Values estimated by a neural network for known or invented materials (not simulated directly)

When cubic BaMg3CdTe5 (P2_13, No. 198) (T/K = 300) is calculated with ML-r2SCAN+rVV10, the Γ_4ph as a percentage of Γ_total for heat-carrying phonons is 16.3. We ran ML-r2SCAN+rVV10 on K2InAs2 (Cmcm) (at 300 K) and found that its Γ_4ph as a percentage of Γ_total for heat-carrying phonons is 13.4. When orthorhombic PbVOF4 (Fdd2, No. 43) (T/K = 300) is calculated with ML-r2SCAN+U, the Γ_4ph as a percentage of Γ_total for heat-carrying phonons is 19.6. When Mg2PbO4 (Pbam) (at 300 K) is calculated with ML-r²SCAN, the Γ_4ph as a percentage of Γ_total for heat-carrying phonons is 9.8. When orthorhombic BiSbO2S (Pnma, No. 62) (T/K = 300) is calculated with ML-r²SCAN, the Γ_4ph as a percentage of Γ_total for heat-carrying phonons is 12.8. When trigonal KMgZn2(BO3)2F (P-31c, No. 163) (T/K = 300) is calculated with ML-r²SCAN, the Γ_4ph as a percentage of Γ_total for heat-carrying phonons is 19.2. We ran ML-r2SCAN+rVV10 on rhombohedral Sc2GeCl2 (R-3m, No. 166) (T/K = 300) and found that its Γ_4ph as a percentage of Γ_total for heat-carrying phonons is 6.3. We ran ML-r²SCAN on rhombohedral Na2Zn(CO3)2 (R-3, No. 148) (T/K = 300) and found that its Γ_4ph as a percentage of Γ_total for heat-carrying phonons is 23.0. When monoclinic Mg3PdO2(BiO3)2 (Cc, No. 9) (T/K = 300) is calculated with ML-r²SCAN, the Γ_4ph as a percentage of Γ_total for heat-carrying phonons is 6.1. When rhombohedral Sc3AlTe6 (R3, No. 146) (T/K = 300) is calculated with ML-r²SCAN, the Γ_4ph as a percentage of Γ_total for heat-carrying phonons is 5.72. When rhombohedral MgMn3S6 (R3, No. 146) (T/K = 300) is calculated with ML-r2SCAN+U, the Γ_4ph as a percentage of Γ_total for heat-carrying phonons is 5.04. We ran ML-r²SCAN on rhombohedral Sc(OH)3 (R-3, No. 148) (T/K = 300) and found that its Γ_4ph as a percentage of Γ_total for heat-carrying phonons is 15.4. When tetragonal Sr4Ga2Te2S5 (P4/mbm, No. 127) (T/K = 300) is calculated with ML-r2SCAN+rVV10, the Γ_4ph as a percentage of Γ_total for heat-carrying phonons is 5.9. When monoclinic SnWO4 (P2_1/c, No. 14) (T/K = 300) is calculated with ML-r²SCAN, the Γ_4ph as a percentage of Γ_total for heat-carrying phonons is 12.6. When orthorhombic Ba2NbWN5 (Cmc2_1, No. 36) (T/K = 300) is calculated with ML-r²SCAN, the Γ_4ph as a percentage of Γ_total for heat-carrying phonons is 6.8. We ran ML-r²SCAN on rhombohedral Y6PdS12 (R-3, No. 148) (T/K = 300) and found that its Γ_4ph as a percentage of Γ_total for heat-carrying phonons is 6.7. When monoclinic Ba2SrGe12O27 (C2, No. 5) (T/K = 300) is calculated with ML-r²SCAN, the Γ_4ph as a percentage of Γ_total for heat-carrying phonons is 9.4. We ran ML-r2SCAN+rVV10 on monoclinic InAsS3 (C2/m, No. 12) (T/K = 300) and found that its Γ_4ph as a percentage of Γ_total for heat-carrying phonons is 13.3. We ran ML-r2SCAN+U on SrHoCuFeO5 (P4mm) (at 300 K) and found that its Γ_4ph as a percentage of Γ_total for heat-carrying phonons is 8.7. When orthorhombic CdUO4 (Imma, No. 74) (T/K = 300) is calculated with ML-r2SCAN+U, the Γ_4ph as a percentage of Γ_total for heat-carrying phonons is 11.6. When tetragonal Ca4GeSi (P4/mmm, No. 123) (T/K = 300) is calculated with ML-r²SCAN, the Γ_4ph as a percentage of Γ_total for heat-carrying phonons is 7.2. We ran ML-r2SCAN+U on orthorhombic NiY2O4 (Imma, No. 74) (T/K = 300) and found that its Γ_4ph as a percentage of Γ_total for heat-carrying phonons is 5.22. When monoclinic Ca3Al2P4 (C2/c, No. 15) (T/K = 300) is calculated with ML-r²SCAN, the Γ_4ph as a percentage of Γ_total for heat-carrying phonons is 10.1. When orthorhombic CaSc2Se4 (Pnma, No. 62) (T/K = 300) is calculated with ML-r²SCAN, the Γ_4ph as a percentage of Γ_total for heat-carrying phonons is 8.2.